Estimated by a model fitted to DFT

Compound & Theory & Remark & W_sep [J/m2] \\
\hline
Fd-3m LaNi2(111) on Pm-3m TmAu(100) & surrogate r2SCAN+rVV10 & - & 2.67 \\
Mn5Si3-type Ti₅Si₃(101̄0)/orthorhombic GeS(001) & surrogate r2SCAN+rVV10 & this method failed a lab check: work of separation & 2.98 \\